Estimates from a network trained on simulations for possibly hypothetical materials.

Q: What does ML-r²SCAN give for In2CuTe4(111) (#227)?
A: The surface energy γ is 0.27 J/m^2.

Q: What does ML-r2SCAN+rVV10 give for columbite-type cadmium metavanadate(010)?
A: The surface energy γ is 0.81 J/m^2.

Task: estimate the ML-r²SCAN result for MgY2SrO5(001) (#62).
Answer: surface energy γ 1.30 J/m^2

Task: estimate the ML-r²SCAN result for InNp2Ge2(210) (#127).
Answer: surface energy γ 1.00 J/m^2